Estimated by a model fitted to DFT

4H-SiC, V_C-mediated Co_C diffusion, charge state -1 by surrogate r2SCAN => migration barrier 4.13 eV
tetragonal ZrO2, C_i diffusion, charge state -2 by ML-r2SCAN => migration barrier 1.48 eV